# Surrogate-model predictions for possibly hypothetical materials (not first-principles results)

According to ML-r²SCAN, amorphous Te82Ta18 oxide (remark: a learned potential made the glass) has a dielectric constant κ (static) of 24.0. At the ML-r²SCAN level, glassy Mg42.2Si5.2O52.6 (remark: a learned potential made the glass) shows a dielectric constant κ (static) of 9.4. At the ML-r²SCAN level, amorphous Ge72W28 oxynitride with 77% N (remark: a learned potential made the glass) shows a dielectric constant κ (static) of 13.0. At the ML-r²SCAN level, amorphous Ge37Si22Se41 (remark: a learned potential made the glass) shows a dielectric constant κ (static) of 14.0. At the ML-r²SCAN level, amorphous Si70Y30 oxide (remark: a learned potential made the glass) shows a dielectric constant κ (static) of 7.5. According to ML-r²SCAN, glassy P25.8Si3.2O71 (remark: a learned potential made the glass) has a dielectric constant κ (static) of 5.05. At the ML-r²SCAN level, glassy Si22.4W12.6O29.2N35.7 (remark: a learned potential made the glass) shows a dielectric constant κ (static) of 10.1. According to ML-r²SCAN, glassy Hf18.5Al12.7La5.1O63.7 (remark: a learned potential made the glass) has a dielectric constant κ (static) of 16.6. According to ML-r²SCAN, glassy Al11.4Zr11.8La10Ge3.7O63.1 (remark: a learned potential made the glass) has a dielectric constant κ (static) of 17.7. At the ML-r²SCAN level, glassy Al22.9Si9.5Ca7.1O60.5 (remark: a learned potential made the glass) shows a dielectric constant κ (static) of 7.8. According to ML-r²SCAN, glassy Si24.4Ba8.1B6.2O51.5N9.8 (remark: a learned potential made the glass) has a dielectric constant κ (static) of 7.19. According to ML-r²SCAN, glassy Ba12.2Zr9.9Pb9.2W6.9O61.8 (remark: a learned potential made the glass) has a dielectric constant κ (static) of 16.2. According to ML-r²SCAN, glassy Si16B15.6Al14.2O9.2N45 (remark: a learned potential made the glass) has a dielectric constant κ (static) of 8.3. According to ML-r²SCAN, glassy Ni2Si3 (mass density 2.443 g cm⁻³) (remark: a learned potential made the glass) has a dielectric constant κ (static) of 17.3. According to ML-r²SCAN, glassy (La0.58Lu0.42)2O3 (remark: a learned potential made the glass) has a dielectric constant κ (static) of 21.4. At the ML-r²SCAN level, glassy Si25.1Mg12.4O62.5 (remark: a learned potential made the glass) shows a dielectric constant κ (static) of 5.72. According to ML-r²SCAN, glassy Ta24.9Y5.1O70 (remark: a learned potential made the glass) has a dielectric constant κ (static) of 18.7. According to ML-r²SCAN, glassy Sn14.4Si10.5Ga6.7In3.5O65 (remark: a learned potential made the glass) has a dielectric constant κ (static) of 10.4. According to ML-r²SCAN, glassy Si25Sr14.7O51.9N8.5 (remark: a learned potential made the glass) has a dielectric constant κ (static) of 8.5. According to ML-r²SCAN, glassy Si19.2Y17O63.8 (remark: a learned potential made the glass) has a dielectric constant κ (static) of 10.3. According to ML-r²SCAN, glassy In25Ga9.8Si4.3O60.9 (remark: a learned potential made the glass) has a dielectric constant κ (static) of 13.6. According to ML-r²SCAN, glassy Zn19.1Sc16.6Si6.8O57.5 (remark: a learned potential made the glass) has a dielectric constant κ (static) of 14.0. According to ML-r²SCAN, amorphous Ti72La22Al6 oxynitride with 38% N (remark: a learned potential made the glass) has a dielectric constant κ (static) of 30.3. According to ML-r²SCAN, amorphous Ti59Sr41 oxide (remark: a learned potential made the glass) has a dielectric constant κ (static) of 18.1.